ML-DFT-LDA predicts that Sr2LiGa4Ag3N4O4 in P-1 has a shear modulus of 44.1 GPa.
ML-r²SCAN with HSE06 band edges predicts that β-Ga<sub>2</sub>O<sub>3</sub>(-201) with a TiAl overlayer (remark: this method failed a lab check) has an electron barrier of -0.36 eV.
ML-DFT (r2SCAN) gives monoclinic GaIrO<sub>4</sub> in P2<sub>1</sub>/c, no. 14 (remark: without LO-TO splitting) a highest zone-center phonon of 757 cm-1.
ML-r²SCAN+rVV10 with HSE06 band edges gives Rh(111) deposited on orthorhombic perovskite-type CaSnO<sub>3</sub>(001) an electron barrier of 1.06 eV.
ML-r²SCAN+D4 predicts that the (120) surface of YC in Pna21 has a work function of 2.94 eV.
ML-DFT (r2SCAN) gives the (011) orthorhombic BaCoNi surface in Imma, no. 74 a work function of 2.05 eV.
ML-r²SCAN+rVV10 gives the Ru(10-11)/HfS<sub>2</sub> monolayer junction a unrelaxed work of separation of 1.88 J/m².
ML-DFT (r2SCAN) predicts that rhombohedral CK<sub>2</sub>O<sub>6</sub>Te in R3, no. 146 has an electron effective mass of 0.85 m_e.